Properties predicted by machine learning for real and hypothetical materials (not calculations):

1. OsW/a-Al<sub>2</sub>O<sub>3</sub> stack: ML-DFT-r2SCAN (remark: a learned potential made the glass; this method failed a lab check) effective work function 4.28 eV
2. crystalline Zr<sub>3</sub>AlN<sub>4</sub>/a-Al<sub>2</sub>O<sub>3</sub> stack: ML-DFT-r2SCAN (remark: a learned potential made the glass; this method failed a lab check) effective work function 3.95 eV
3. CuZr/a-SiO<sub>2</sub> stack: ML-DFT-r2SCAN (remark: a learned potential made the glass; this method failed a lab check) effective work function 3.79 eV
4. MoTl/a-HfO<sub>2</sub> stack: ML-DFT-r2SCAN (remark: a learned potential made the glass; this method failed a lab check) effective work function 3.96 eV
5. crystalline MoNb/a-Al<sub>2</sub>O<sub>3</sub> stack: ML-DFT-r2SCAN (remark: a learned potential made the glass; this method failed a lab check) effective work function 4.11 eV
6. Hf3Zr on amorphous Al2O3: ML-DFT-r2SCAN (remark: a learned potential made the glass; this method failed a lab check) effective work function 3.67 eV
7. crystalline Fe/a-HfO<sub>2</sub> stack: ML-DFT-r2SCAN (remark: a learned potential made the glass; this method failed a lab check) effective work function 4.32 eV
8. Ni<sub>3</sub>Sc/a-SiO<sub>2</sub> stack: ML-DFT-r2SCAN (remark: a learned potential made the glass; this method failed a lab check) effective work function 3.88 eV
9. Au<sub>3</sub>V/a-Al<sub>2</sub>O<sub>3</sub> stack: ML-DFT-r2SCAN (remark: a learned potential made the glass; this method failed a lab check) effective work function 4.64 eV
10. IrW/a-ZrO<sub>2</sub> stack, with 4.5 O/nm² at the interface: ML-DFT-r2SCAN (remark: a learned potential made the glass; this method failed a lab check) effective work function 4.66 eV
11. SbPt/a-ZrO<sub>2</sub> stack: ML-DFT-r2SCAN (remark: a learned potential made the glass; this method failed a lab check) effective work function 4.68 eV
12. crystalline Nb<sub>3</sub>Au/a-HfO<sub>2</sub> stack, with 2 O/nm² at the interface: ML-DFT-r2SCAN (remark: a learned potential made the glass; this method failed a lab check) effective work function 3.92 eV
13. crystalline MoNbN<sub>2</sub>/a-Al<sub>2</sub>O<sub>3</sub> stack: ML-DFT-r2SCAN (remark: a learned potential made the glass; this method failed a lab check) effective work function 3.57 eV
14. Nb<sub>3</sub>Pt/a-HfO<sub>2</sub> stack, with 7 O/nm² at the interface: ML-DFT-r2SCAN (remark: a learned potential made the glass; this method failed a lab check) effective work function 4.24 eV
15. Be/a-SiO<sub>2</sub> stack: ML-DFT-r2SCAN (remark: a learned potential made the glass; this method failed a lab check) effective work function 3.82 eV
16. Tl<sub>3</sub>Mg/a-SiO<sub>2</sub> stack: ML-DFT-r2SCAN (remark: a learned potential made the glass; this method failed a lab check) effective work function 3.59 eV